| crystal | symmetry | functional | result |
|---|---|---|---|
| H28C24SeCl4O3 | P-1 | ML-r2SCAN+rVV10 shifted to the HSE06 gap | refractive index at long wavelengths 1.77 |
| Hf2TiNiGa2In3 | Amm2 | ML-r2SCAN | resistivity times mean free path along best axis 20.2 ×10⁻¹⁶ Ω m² |
| AlBaKF6 | Imma | ML-r2SCAN shifted to the HSE06 gap | refractive index at 589 nm (along c) 1.44 |
| Ca6Ga5Ge | Cmmm | ML-r2SCAN | elastic constant (C12) 6 GPa |
| K3Na2OsO6 | C2/m | ML-r2SCAN+U shifted to the HSE06 gap | direct absorption at 589 nm 0.8 per μm |
| Tb8CO3N3 | R-3m | ML-r2SCAN | interband ε2 (1.25 eV) 7.6 |
| KHg(CN)2Cl | Cmcm | ML-r2SCAN + spin-orbit coupling | valence spin splitting 0.00 meV |
| Ag2Ba3 | R-3m | ML-r2SCAN+rVV10 | absorption of a small sphere in water (700 to 1350 nm) 11.2 μm²/μm³ |